Estimates for ideal, clean interfaces

orthorhombic ScAlN2(110) [wurtzite (10-10)] covered by tetragonal Ba2Nb5O9(001) by ML-r2SCAN+rVV10 (remark: this method failed a lab check: work of separation) -> work of separation 1.6 J/m²
tetragonal rubidium azide (112) covered by orthorhombic potassium niobate (100) by ML-r2SCAN+rVV10 -> work of separation 0.5 J/m²
cubic rubidium hexachloroplumbate (100) covered by cubic cobalt aluminide (110) by ML-r2SCAN+rVV10 (remark: this method failed a lab check: work of separation) -> work of separation 0.4 J/m²
Pnma Cr3C2(001) on Cmcm TaB(111) by ML-r2SCAN+rVV10 -> work of separation 4.9 J/m²
Pmmn CuTe(001) on P6/mmm LaCu2(10-11) by ML-r2SCAN+rVV10 -> work of separation 1.5 J/m²
CrB-type nickel monoboride (110) covered by cubic Pd3Sn(111) by ML-r2SCAN+rVV10 -> work of separation 2.9 J/m²
hexagonal LaZn5(11-21) covered by orthorhombic dimolybdenum carbide (010) by ML-r2SCAN+rVV10 -> work of separation 3.4 J/m²
orthorhombic distrontium germanide (100) covered by orthorhombic titanium digermanide (111) by ML-r2SCAN+rVV10 (remark: this method failed a lab check: work of separation) -> work of separation 1.3 J/m²
lanthanum(111)/MgB-terminated magnesium diboride (10−14) by ML-r2SCAN+rVV10 (remark: this method has passed no lab check, and failed one on pairs that react) -> work of separation 2.7 J/m²
cubic K2Pt(110) covered by cubic silicon(110) by ML-r2SCAN+rVV10 -> work of separation 1.8 J/m²
fcc copper(111) covered by tetragonal zirconium silicon sulfide (001) by ML-r2SCAN+rVV10 -> work of separation 1.3 J/m²
P2/c InTaO4(010) on P63mc AlN(10-10) by ML-r2SCAN+rVV10 -> work of separation 2.9 J/m²
Pm-3m ZrRh3(110) on Im-3m K(100) by ML-r2SCAN+rVV10 -> work of separation 1.4 J/m²
C2/c LuNbO4(22-1) on R-3m KPrS2(0001) by ML-r2SCAN+rVV10 -> work of separation 0.4 J/m²
P6/mmm LaZn5(10-10) on F-43m AlAs(110) by ML-r2SCAN+rVV10 (remark: this method failed a lab check: work of separation) -> work of separation 2 J/m²
tetragonal MnIr(101) covered by CsCl-type PrHg(111) by ML-r2SCAN+rVV10 -> work of separation 2.8 J/m²